Surrogate-model predictions for materials that may not exist (not calculations)

formula, theory, remark, electron injection barrier [eV]
MoN on AlN(0001), ML-r2SCAN with HSE06 band edges, this method failed a lab check, 2.99
Ta5As4/F-terminated diamond(001), ML-r2SCAN with HSE06 band edges, this method failed a lab check, 1.03
WNi4/InGaP2(001), ML-r2SCAN with HSE06 band edges, this method failed a lab check, 0.87
Pd5B2 on GaP(001), ML-r2SCAN with HSE06 band edges, this method failed a lab check, 1.29
TaTe2/Ge(110), ML-r2SCAN with HSE06 band edges, this method failed a lab check, 0.57
FeGe/N-terminated diamond(110), ML-r2SCAN with HSE06 band edges, this method failed a lab check, 2.42
ScPd3 on GaN(10-10), ML-r2SCAN with HSE06 band edges, this method failed a lab check, 0.88
HfIr3 on InGaP2(001), ML-r2SCAN with HSE06 band edges, this method failed a lab check, 0.73
VAu2/c-BN(001), ML-r2SCAN with HSE06 band edges, this method failed a lab check, 3.12
HfSi2/β-Ga2O3(001), ML-r2SCAN with HSE06 band edges, this method failed a lab check, -0.05
Ir/4H-SiC(000-1), ML-r2SCAN with HSE06 band edges, this method failed a lab check, 1.08
CoGa/GaP(110), ML-r2SCAN with HSE06 band edges, this method failed a lab check, 1.22
PtBi2/Si(110), ML-r2SCAN with HSE06 band edges, this method failed a lab check, 0.68
Ni4B3/4H-SiC(0001), ML-r2SCAN with HSE06 band edges, this method failed a lab check, 1.58
TiIr3/AlN(10-10), ML-r2SCAN with HSE06 band edges, this method failed a lab check, 3.03
ScPd/diamond(001), ML-r2SCAN with HSE06 band edges, this method failed a lab check, 4.31
LaRh2/ZnS(001), ML-r2SCAN with HSE06 band edges, this method failed a lab check, 0.84
ZrGe/InGaAs2(001), ML-r2SCAN with HSE06 band edges, this method failed a lab check, -0.12
Pd3B on InAlP2(001), ML-r2SCAN with HSE06 band edges, this method failed a lab check, 1.21
LaS/Si(111), ML-r2SCAN with HSE06 band edges, this method failed a lab check, 0.58
YGa6/ZnO(000-1), ML-r2SCAN with HSE06 band edges, this method failed a lab check, -0.04
VCoSi on GaAs(001), ML-r2SCAN with HSE06 band edges, this method failed a lab check, 0.71
NbRh/3C-SiC(001), ML-r2SCAN with HSE06 band edges, this method failed a lab check, 0.64
PdAs2/ZnO(0001), ML-r2SCAN with HSE06 band edges, this method failed a lab check, -0.17
La4Rh3/CdSe(0001), ML-r2SCAN with HSE06 band edges, this method failed a lab check, -0.56
MgRh on BeTe(001), ML-r2SCAN with HSE06 band edges, this method failed a lab check, 1.88
YAu/6H-SiC(0001), ML-r2SCAN with HSE06 band edges, this method failed a lab check, 1.15
TaB2/O-terminated diamond(110), ML-r2SCAN with HSE06 band edges, this method failed a lab check, 3.60
Nb3Ga2/6H-SiC(000-1), ML-r2SCAN with HSE06 band edges, this method failed a lab check, 1.44
IrTe2/AlGaN2(000-1), ML-r2SCAN with HSE06 band edges, this method failed a lab check, 3.06
TaAl3/Ge(001), ML-r2SCAN with HSE06 band edges, this method failed a lab check, 0.49
Mo3P/ZnO(000-1), ML-r2SCAN with HSE06 band edges, this method failed a lab check, 0.02